RhCoSi [Pnma] was studied in ML-r2SCAN, where its bulk modulus B0 equals 222 GPa. Within ML-r2SCAN on a learned potential's paths, Sr migration by the interstitial mechanism in SrY2O4 [Pnma] (charge: 2, path: the easiest) is found to have an Em of 1.23 eV. Within ML-r2SCAN+rVV10, antimonene monolayer on a Mo(100) electrode is found to have an unrelaxed separation energy per unit area of 4.33 J/m2. Fm-3m PaN(100) on I4/mmm Na2HgO2(001) was studied in ML-r2SCAN+rVV10 (remark: this method failed a lab check), where its ideal work of separation (W_sep) equals 3.23 J/m2. ZrSe2 monolayer on a HfTe2 electrode was studied in ML-r2SCAN+rVV10 with HSE06 band edges (remark: this method failed a lab check), where its Schottky barrier to the conduction band equals 0.23 eV. Within ML-r2SCAN+rVV10, a pyrite-type PtAs2(100)/hexagonal YCu5(0001) stack (remark: this method failed a lab check) is found to have an ideal work of separation (W_sep) of 2.64 J/m2. Within ML-r2SCAN, Ca6In2Ti [Fmmm] is found to have a bare plasma frequency ωpl of 2.26 eV. Within ML-r2SCAN+rVV10, VCsCl6(3-1-21) surface [R-3] is found to have a γ_surf of 0.21 J/m2. amorphous Nb2O5/Ga2O3-doped MgO (12.3 mol% Nb2O5 and 11.1 mol% Ga2O3) was studied in ML-r2SCAN+rVV10 (remark: a learned potential made the glass), where its density (d) equals 4.05 g/cm3. CaAs2Se4 [C2/c] was studied in ML-r2SCAN, where its effective mass (holes) equals 1.20 m0. Within ML-HSE06 with spin–orbit coupling, MgSe/Ge on Ge(110) (remark: this method failed a lab check) is found to have a conduction band offset ΔEc (positive if lower in the first layer) of -0.36 eV. Within ML-r2SCAN with HSE06 band edges, Y_Ca in SnCaO3 [R-3] (remark: further charges may be stable) is found to have a transition level ε(+/0) measured from the VBM of 4.70 eV. As2F7 [P21/m] was studied in ML-r2SCAN+rVV10, where its effective mass (holes) equals 4.3 m0. Within ML-r2SCAN, ZnLaRbSe3 [Cmcm] is found to have a direction-averaged phonon thermal conductivity of the isotopically pure crystal at 300 K from the Boltzmann transport equation with r2SCAN of 0.97 W m⁻¹ K⁻¹. Within ML-r2SCAN, BiIn4Ca3 [R-3m] is found to have a shear modulus of 16.7 GPa. Within ML-r2SCAN with HSE06 band edges, Co on Mg's site in MgZn3Se4 [I-42m] (remark: further charges may be stable) is found to have a transition level ε(0/−) measured from the VBM of 2.56 eV.